Task: estimate the ML-r2SCAN result for RaAs2O6 [Pbam].
Answer: electronic permittivity 3.60

Q: What does ML-HSE06 give for Ba2Sr3InSbO10 [Pc]?
A: The electronic permittivity is 3.60.

Q: What does ML-r2SCAN give for C₃₀H₃₄O₈ [C2]?
A: The electronic permittivity by r2SCAN is 2.71.

Task: estimate the ML-PBEsol+U, on the structure from r2SCAN+rVV10 result for BeTe₄TiTl₂ [I-42m].
Answer: electronic permittivity 12.2

Q: What does ML-r2SCAN give for Bi2(SO4)(TeO3)2 [C2/c]?
A: The electronic permittivity is 4.10.

Q: What does ML-r2SCAN give for As₆In₂Sr₅ [Pbam]?
A: The electronic permittivity by r2SCAN is 9.9.

Q: What does ML-r2SCAN and HSE06 give for Ce₃Li₄Se₈Y [R-3m]?
A: The electronic permittivity is 5.42.

Q: What does ML-r2SCANh give for Bi₂Ca₃Ge₃O₁₂ [Ia-3d]?
A: The electronic permittivity is 3.84.

Task: estimate the ML-r2SCAN result for strontium orthoplumbate (Sr₂PbO₄) [Pbam].
Answer: electronic permittivity 4.24

Task: estimate the ML-r2SCAN result for As₆BaCa₇Sr [P2₁/c].
Answer: electronic permittivity by r2SCAN 7.27

Task: estimate the ML-r2SCAN result for H₅N₃O₄Sn₆ [P-1].
Answer: electronic permittivity by r2SCAN 5.35

Q: What does ML-HSE06 give for CaYAlO4 [Cmcm]?
A: The electronic permittivity is 3.51.